Surrogate-model predictions

Ti2GaN (0001) on a Fe2B (001) substrate | surrogate r²SCAN+rVV10 | work of separation per unit area: 5.47 J/m^2
Im-3m Mo(100) on P21/m V2O5(001) | surrogate r²SCAN+rVV10 (remark: this method failed a lab check: work of separation) | work of separation per unit area: 2.94 J/m^2
Pm-3m Ti3AlC(110) on R-3m B6P(01-12) | surrogate r²SCAN+rVV10 (remark: this method failed a lab check: work of separation) | work of separation per unit area: 4 J/m^2
HfB12 (111) on a NdN (100) substrate | surrogate r²SCAN+rVV10 (remark: this method failed a lab check: work of separation) | work of separation per unit area: 2.46 J/m^2